Values estimated by a neural network (not first-principles results):

| Crystal | Symmetry | Functional | Result |
|---|---|---|---|
| Bi2Te2Se | R-3m | ML-r2SCAN+rVV10 | κL,min 0.314 W m⁻¹ K⁻¹ |
| Sc5Cd2Ni | I4/mcm | ML-r²SCAN | Fermi-level density of states 0.89 per eV per atom |
| Sr2Pt9Nb | Pm | ML-r²SCAN | ε2 at 5 eV excluding the intraband (Drude) term 6.28 |
| Mg4As2O9 | P2_1 | ML-r²SCAN | conduction-band Fröhlich electron–phonon coupling constant 1.99 |